Machine-learning estimates, not calculations

germanium (Ge) [No. 227], migration of the Lu interstitial, diamond-cubic, q = +1 / ML-estimated DFT (r2SCAN) / migration barrier 1.56 eV
alpha-quartz silicon(IV) oxide [No. 154], vacancy–H defect pair (V_Si–H_i) / estimated hybrid DFT (HSE06) (remark: shallow levels aren't counted) / transition level above valence band (0/-1) 3.12 eV
bixbyite indium sesquioxide, N–Fe defect pair (N_O–Fe_i) / ML-estimated hybrid DFT (HSE06) / binding energy (positive if they attract) (Fermi level at the conduction band's bottom) 0.76 eV
beta-gallia, C–Mo defect pair (C_O–Mo_Ga) / ML-predicted hybrid DFT (HSE06) (remark: shallow levels aren't counted) / transition level above valence band (+2/+1) 2.09 eV
MgO [Fm-3m], Nb migration by the interstitial mechanism, rock-salt, charge +1 / ML-predicted DFT (r2SCAN) / migration barrier 1.04 eV
zinc-blende Si0.5Ge0.5, Fe–Sb defect pair (Fe_Ge–Sb_Si), alloy in an ordered configuration / ML-hybrid DFT (HSE06) / binding energy (positive if they attract) (Fe_Ge(0) + Sb_Si(+1) + e⁻ → Fe_Ge–Sb_Si(0)) 0.39 eV
2H-tungsten(IV) sulfide, Zr–vacancy defect pair (Zr_W–V_W) / estimated hybrid DFT (HSE06) (remark: shallow levels aren't counted) / transition level below conduction band (-1/-2) 0.86 eV
diamond cubic Si [Fd-3m], interstitial Co next to interstitial Li / ML-predicted hybrid DFT (HSE06) (remark: shallow levels aren't counted) / transition level above valence band (+1/0) 1 eV